These notes report only estimates from a machine-learned model of what the named methods would give, not calculations or measurements. Some random noise has been added.

The entry for a pair made of the Zr interstitial and the B interstitial in ZnO (zinc(II) oxide) records the surrogate HSE binding energy of the complex (neutral pair from neutral constituents, positive = bound) as 0.2 eV.
With the surrogate HSE functional, the pair binding energy for neutral defects (positive if bound) for the Co_i-Sb_Ge associate in α-quartz germanium oxide (P3121) works out to 0.9 eV.
Turning to the Ag interstitial paired with the H interstitial in wurtzite GaN (P6₃mc), the surrogate HSE E_bind (neutral defects, energy cost of separating the pair) amounts to 2.10 eV.
The predicted binding energy (positive = bound) for neutral pair from neutral constituents for Cd on In's site next to Ru on In's site in zinc-blende InP (F-43m), using surrogate HSE, is about 0.33 eV.
For a Br atom occupying a Se lattice site paired with an interstitial Ta atom (Br_Se–Ta_i) in 2H-WSe2, the surrogate HSE binding energy (positive if they attract) (between neutral defects) is 1.06 eV.
For the (Cl(i)–N(i)) defect complex in zinc-blende gallium antimonide, surrogate HSE gives the complex binding energy for neutral defects (positive if bound) as 1.4 eV.
In the case of Bi on O's site next to Si on O's site in bixbyite In2O3 (Ia-3), the binding energy (> 0 is attractive) for neutral pair from neutral constituents from surrogate HSE is -0.1 eV.
Evaluating the pairing energy (neutral pair from neutral constituents, energy cost of separating the pair) for a defect pair of a lithium substitutional on beryllium and a silicon substitutional on beryllium in wurtzite BeO (P63mc) with surrogate HSE gives 7.52 eV.
What does surrogate HSE give for the binding energy (positive if they attract) (between neutral defects) of the Na–As complex (NaSi–AsC) in 3C-silicon carbide (F-43m, #216)? 2.53 eV.
For a system consisting of a F vacancy paired with W at an interstitial site in cubic CaF2, the surrogate HSE pair binding energy (neutral defects, energy cost of separating the pair) is 0.9 eV.
Property: binding energy of the complex for neutral defects (positive = bound); system: a pair made of a H-on-O substitution and a Co interstitial defect in bixbyite indium oxide (Ia$\bar{3}$); surrogate HSE value: 1.3 eV.
